Within an ML model of a dielectric-dependent hybrid+SOC, β-Bi2O3/β-Al0.5Ga1.5O3 on β-Ga2O3(−201) (remark: this method failed a lab check) is found to have an electron barrier from the first layer into the second of 1.10 eV.
Within an ML model of a dielectric-dependent hybrid+SOC, the β-AlGaO$_3$–β-Ga$_{0.5}$Al$_{1.5}$O$_3$ heterointerface, pseudomorphic on β-Al$_{1.25}$In$_{0.25}$Ga$_{0.5}$O$_3$($\bar{2}$01) (remark: this method failed a lab check) is found to have an electron barrier from the first layer into the second of 0.39 eV.
the β-In$_{0.5}$Al$_{0.5}$GaO$_3$–β-AlGa$_{0.5}$In$_{0.5}$O$_3$ heterointerface, pseudomorphic on β-Al$_{1.25}$In$_{0.25}$Ga$_{0.5}$O$_3$(001) was studied in an ML model of a dielectric-dependent hybrid+SOC (remark: this method failed a lab check), where its electron barrier from the first layer into the second equals 0.17 eV.
the Sr$_{0.5}$Ba$_{0.5}$TiO$_3$–PbHfO$_3$ heterointerface, pseudomorphic on BaSnO$_3$(001) was studied in an ML model of a dielectric-dependent hybrid+SOC (remark: this method failed a lab check), where its electron barrier from the first layer into the second equals 0.76 eV.
Within an ML model of a dielectric-dependent hybrid+SOC, the CaSnO$_3$–LaGa$_{0.5}$Al$_{0.5}$O$_3$ heterointerface, pseudomorphic on SrTiO$_3$(001) (remark: this method failed a lab check) is found to have an electron barrier from the first layer into the second of 1.20 eV.
PbTiO3/LaScO3 on LaAl0.5Ga0.5O3(001) was studied in an ML model of a dielectric-dependent hybrid+SOC (remark: this method failed a lab check), where its electron barrier from the first layer into the second equals 2.80 eV.
BaTiO3/CaSn0.5Ge0.5O3 on LSAT(001) was studied in an ML model of a dielectric-dependent hybrid+SOC (remark: this method failed a lab check), where its electron barrier from the first layer into the second equals 0.71 eV.
Within an ML model of a dielectric-dependent hybrid+SOC, the Pb$_{0.5}$Sr$_{0.5}$ZrO$_3$–KSb$_{0.25}$Ta$_{0.75}$O$_3$ heterointerface, pseudomorphic on KTa$_{0.75}$Sb$_{0.25}$O$_3$(001) (remark: this method failed a lab check) is found to have an electron barrier from the first layer into the second of -1.32 eV.
Within an ML model of a dielectric-dependent hybrid+SOC, the PbTiO$_3$–KNbO$_3$ heterointerface, pseudomorphic on KTaO$_3$(001) (remark: this method failed a lab check) is found to have an electron barrier from the first layer into the second of -0.46 eV.
Within an ML model of a dielectric-dependent hybrid+SOC, the Ag$_{0.5}$K$_{0.5}$SbO$_3$–YIn$_{0.5}$Sc$_{0.5}$O$_3$ heterointerface, pseudomorphic on BaTiO$_3$(001) (remark: this method failed a lab check) is found to have an electron barrier from the first layer into the second of 3.95 eV.
the β-In$_{0.5}$Al$_{1.5}$O$_3$–β-AlGa$_{0.5}$In$_{0.5}$O$_3$ heterointerface, pseudomorphic on β-Al$_{0.25}$Ga$_{1.75}$O$_3$(010) was studied in an ML model of a dielectric-dependent hybrid+SOC (remark: this method failed a lab check), where its electron barrier from the first layer into the second equals -0.81 eV.
the LaY$_{0.5}$In$_{0.5}$O$_3$–NaNbO$_3$ heterointerface, pseudomorphic on KNbO$_3$(001) was studied in an ML model of a dielectric-dependent hybrid+SOC (remark: this method failed a lab check), where its electron barrier from the first layer into the second equals -3.15 eV.
BaHf0.75Ti0.25O3/KNbO3 on SrZr0.25Ti0.75O3(001) was studied in an ML model of a dielectric-dependent hybrid+SOC (remark: this method failed a lab check), where its electron barrier from the first layer into the second equals -1.38 eV.
Within an ML model of a dielectric-dependent hybrid+SOC, the BaSnO$_3$–BaTi$_{0.25}$Zr$_{0.75}$O$_3$ heterointerface, pseudomorphic on SrTiO$_3$(001) (remark: this method failed a lab check) is found to have an electron barrier from the first layer into the second of 1.09 eV.
Within an ML model of a dielectric-dependent hybrid+SOC, the KSb$_{0.5}$Ta$_{0.5}$O$_3$–CaSnO$_3$ heterointerface, pseudomorphic on AgNbO$_3$(001) (remark: this method failed a lab check) is found to have an electron barrier from the first layer into the second of -0.43 eV.
Y0.5Bi0.5LuO3/BaHf0.75Sn0.25O3 on LaAl0.5Y0.5O3(001) was studied in an ML model of a dielectric-dependent hybrid+SOC (remark: this method failed a lab check), where its electron barrier from the first layer into the second equals 0.46 eV.
the SrTiO$_3$–Pb$_{0.5}$Ba$_{0.5}$TiO$_3$ heterointerface, pseudomorphic on SrTiO$_3$(001) was studied in an ML model of a dielectric-dependent hybrid+SOC (remark: this method failed a lab check), where its electron barrier from the first layer into the second equals -0.20 eV.
Within an ML model of a dielectric-dependent hybrid+SOC, Ba0.5Sr0.5TiO3/KTaO3 on SrTiO3(001) (remark: this method failed a lab check) is found to have an electron barrier from the first layer into the second of 0.03 eV.
Within an ML model of a dielectric-dependent hybrid+SOC, the Na$_{0.5}$K$_{0.5}$NbO$_3$–CaGe$_{0.25}$Hf$_{0.75}$O$_3$ heterointerface, pseudomorphic on BaZrO$_3$(001) (remark: this method failed a lab check) is found to have an electron barrier from the first layer into the second of 2.70 eV.
the Ba$_{0.5}$Pb$_{0.5}$Zr$_{0.5}$Sn$_{0.5}$O$_3$–BaSnO$_3$ heterointerface, pseudomorphic on LaScO$_3$(001) was studied in an ML model of a dielectric-dependent hybrid+SOC (remark: this method failed a lab check), where its electron barrier from the first layer into the second equals -1.92 eV.
the YInO$_3$–Ca$_{0.5}$Ba$_{0.5}$ZrO$_3$ heterointerface, pseudomorphic on LaYO$_3$(001) was studied in an ML model of a dielectric-dependent hybrid+SOC (remark: this method failed a lab check), where its electron barrier from the first layer into the second equals 0.55 eV.
Within an ML model of a dielectric-dependent hybrid+SOC, the Ca$_{0.5}$Pb$_{0.5}$Zr$_{0.5}$Sn$_{0.5}$O$_3$–PbSn$_{0.5}$Hf$_{0.5}$O$_3$ heterointerface, pseudomorphic on SrHfO$_3$(001) (remark: this method failed a lab check) is found to have an electron barrier from the first layer into the second of -1.16 eV.
the PbSnO$_3$–LaScO$_3$ heterointerface, pseudomorphic on LaInO$_3$(001) was studied in an ML model of a dielectric-dependent hybrid+SOC (remark: this method failed a lab check), where its electron barrier from the first layer into the second equals 2.61 eV.
Within an ML model of a dielectric-dependent hybrid+SOC, the NaSbO$_3$–LaAlO$_3$ heterointerface, pseudomorphic on La$_{0.5}$Y$_{0.5}$AlO$_3$(001) (remark: this method failed a lab check) is found to have an electron barrier from the first layer into the second of 2.62 eV.
Within an ML model of a dielectric-dependent hybrid+SOC, the LaGaO$_3$–LaY$_{0.5}$Sc$_{0.5}$O$_3$ heterointerface, pseudomorphic on KTaO$_3$(001) (remark: this method failed a lab check) is found to have an electron barrier from the first layer into the second of 1.13 eV.
Within an ML model of a dielectric-dependent hybrid+SOC, Sr0.5Ca0.5HfO3/NaSbO3 on SrSn0.75Ti0.25O3(001) (remark: this method failed a lab check) is found to have an electron barrier from the first layer into the second of -3.80 eV.
Within an ML model of a dielectric-dependent hybrid+SOC, the Pb$_{0.5}$Ba$_{0.5}$SnO$_3$–Ca$_{0.5}$Pb$_{0.5}$Zr$_{0.5}$Hf$_{0.5}$O$_3$ heterointerface, pseudomorphic on NdScO$_3$(001) (remark: this method failed a lab check) is found to have an electron barrier from the first layer into the second of 2.31 eV.
Within an ML model of a dielectric-dependent hybrid+SOC, the β-Ga$_{1.75}$Al$_{0.25}$O$_3$–β-In$_2$O$_3$ heterointerface, pseudomorphic on β-Al$_{0.75}$In$_{0.5}$Ga$_{0.75}$O$_3$(001) (remark: this method failed a lab check) is found to have an electron barrier from the first layer into the second of -1.21 eV.
KTaO3/K0.5Ag0.5NbO3 on KTaO3(001) was studied in an ML model of a dielectric-dependent hybrid+SOC (remark: this method failed a lab check), where its electron barrier from the first layer into the second equals -0.60 eV.
Within an ML model of a dielectric-dependent hybrid+SOC, the β-Ga$_{0.5}$Al$_{1.5}$O$_3$–β-Al$_{1.25}$In$_{0.25}$Ga$_{0.5}$O$_3$ heterointerface, pseudomorphic on β-Al$_{0.5}$Ga$_{1.5}$O$_3$(010) (remark: this method failed a lab check) is found to have an electron barrier from the first layer into the second of -0.79 eV.
Within an ML model of a dielectric-dependent hybrid+SOC, PbHfO3/Ba0.5Pb0.5Sn0.25Ti0.75O3 on Ba0.5Pb0.5SnO3(001) (remark: this method failed a lab check) is found to have an electron barrier from the first layer into the second of -0.87 eV.
β-Al0.75Ga1.25O3/β-Al1.5Ga0.5O3 on β-Ga2O3(−201) was studied in an ML model of a dielectric-dependent hybrid+SOC (remark: this method failed a lab check), where its electron barrier from the first layer into the second equals 0.63 eV.